Please note that all values here are machine-learned estimates of the indicated method's results, not actual calculations or measurements. Some random noise has been added.

Note on the V_O–As_Al center in theta-Al₂O₃: binding energy (positive if they attract) (between neutral defects) with ML-predicted HSE06 is 3.1 eV.
Evaluating the interfacial segregation energy (energy at the preferred interface site, taking the semiconductor interior as zero) for Ga occupying one Si site at an interface site in the NbS/Si(100) stack (remark: an idealized interface) with ML-predicted r²SCAN gives -1.47 eV.
At the ML-predicted r2SCAN+rVV10 level, the relaxed separation work (lower of the values for leaving the impurity on the film or on the substrate) for the interface between Ru(0001) and rock salt-structured MgO(001) containing Zr at 0.60 monolayer coverage (remark: this method failed a lab check: a work of adhesion's change between two substrates) is about 1.6 J m-2.
ML-predicted HSE06 puts the binding energy E_b (positive if bound) for neutral pair from neutral constituents for Ga on Si's site next to Zn on Si's site in zinc-blende SiGe (F-43m, an ordered alloy) at 0.31 eV.
Density functional theory with ML-predicted HSE06 puts the E_bind for neutral pair from neutral constituents (energy released on pairing) for Re on Ge's site next to Sn on Ge's site in zinc-blende SiGe (F-43m, an ordered alloy) at about 0.34 eV.
Entry for a defect pair of Sr at the Be position and vanadium at the Be position in bromellite (BeO): ML-predicted HSE06 binding energy of the complex (neutral defects, > 0 is attractive) = 0.9 eV.
Result for the Li(i)–Pt(i) complex in zinc-blende indium phosphide, ML-predicted HSE06 level, binding energy (positive if they attract) (between neutral defects): about 0.9 eV.
In the ML-predicted r²SCAN description of an overlayer of Pt(111) on GeO₂(101) (rutile type) with 1.2e15 Zr atoms per square centimetre at the buried interface (remark: not checked against measurements), the relaxed separation work (lower of the values for leaving the impurity on the film or on the substrate) is 5.3 J m-2.
ML-predicted HSE06 puts the Eb for neutral pair from neutral constituents (positive means attraction) for rhenium replacing germanium next to the palladium interstitial (Re_Ge–Pd_i) in zincblende SiGe (ordered alloy phase) at about 1.89 eV.
ML-predicted HSE06 predicts the binding energy (positive if they attract) (between neutral defects) for an interstitial Sc atom adjacent to an interstitial Cu atom in zinc-blende SiGe (F-43m, cubic, ordered alloy) to be 0.8 eV.
The entry for an interstitial Mn atom at the junction of C₄₉-TiSi₂ and SiGe(100) (remark: an idealized interface) records the ML-predicted r²SCAN dopant segregation energy (positive if the dopant prefers the semiconductor interior to every interface site) as about -2.09 eV.
With the ML-predicted r2SCAN+rVV10 functional, the relaxed separation work for the Nb(110)/rock salt-structured TiN(110) junction incorporating an amount of H equivalent to 2/3 ML (remark: this method has passed no lab check, and failed one on pairs that react) works out to 3.02 J m-2.
The predicted complex binding energy (neutral pair from neutral constituents, positive = bound) for Pd on Zn's site next to interstitial F in ZnTe (F-43m), using ML-predicted HSE06, is 1.83 eV.
The ML-predicted r²SCAN prediction for the segregation energy (minimum dopant energy over interface sites minus its energy within the semiconductor) of interstitial Zr at the interface that SiGe(100) forms with LaTe (remark: an idealized interface) is about -1.7 eV.
